Surrogate-model predictions

## P6_3/mmc AlTi4N3(0001) on a Pm-3m NbRh3(110) substrate
estimated r2SCAN+rVV10 results
work of separation: 5.26 J/m²

## P4/mmm CuAu(110) on an I4_1/amd LuPO4(100) substrate
estimated r2SCAN+rVV10 results
remark: this method failed a lab check: work of separation
work of separation: 0.67 J/m²

## P-3m1 Ni2In3(01-11) on a Fm-3m TiN(100) substrate
estimated r2SCAN+rVV10 results
work of separation: 1.66 J/m²

## I4/mcm Mo5Si3(101) on a Pnna BiTaO4(010) substrate
estimated r2SCAN+rVV10 results
remark: this method failed a lab check: work of separation
work of separation: 1.78 J/m²

## Fm-3m Li2O(111) on Aem2 Bi2TeO5(100)
estimated r2SCAN+rVV10 results
work of separation: 0.45 J/m²

## Fm-3m CaF2(110) on a Fdd2 PdF4(110) substrate
estimated r2SCAN+rVV10 results
work of separation: 0.62 J/m²

## Cmmm Ta5B6(111) on a P4/mmm TaRu(111) substrate
estimated r2SCAN+rVV10 results
work of separation: 5 J/m²

## P2_13 PdGa(100) on a R-3m BaGeF6(01-12) substrate
estimated r2SCAN+rVV10 results
remark: this method failed a lab check: work of separation
work of separation: 0.44 J/m²

## Fm-3m ScS(100) on Pnma Cr3C2(001)
estimated r2SCAN+rVV10 results
work of separation: 2.17 J/m²

## ζ-Fe2N-structured V2C(111)–Na(110) interface
estimated r2SCAN+rVV10 results
remark: this method has passed no lab check, and failed one on pairs that react
work of separation: 1.23 J/m²

## Cmcm CaAg(010) on a R-3m KLaTe2(10-14) substrate
estimated r2SCAN+rVV10 results
remark: this method failed a lab check: work of separation
work of separation: 0.7 J/m²

## P-3m1 Hf2N2S(0001) on a P-3m1 Pd3P2S8(0001) substrate
estimated r2SCAN+rVV10 results
work of separation: 0.16 J/m²

## wurtzite-structured AlN(10−10)–Pb(001) interface
estimated r2SCAN+rVV10 results
remark: this method failed its lab check
work of separation: 0.95 J/m²

## Si3N4(0001) (α-silicon nitride type)–Re(0001) interface
estimated r2SCAN+rVV10 results
remark: this method failed its lab check
work of separation: 2.57 J/m²

## I4/mcm Hf2Ge(211) on an I-43d Cu15Si4(110) substrate
estimated r2SCAN+rVV10 results
work of separation: 3.41 J/m²

## P6_3/mmc Co(0001) on a Cmcm InI(001) substrate
estimated r2SCAN+rVV10 results
remark: this method failed a lab check: work of separation
work of separation: 1.11 J/m²